Surrogate-model predictions

Formula; Case; Theory; Remark; E(+1/+2) - E_VBM [eV]
magnesia; defect pair of Ca at the Mg position and an O-site vacancy; surrogate DFT-HSE06; shallow levels aren't counted; 2.56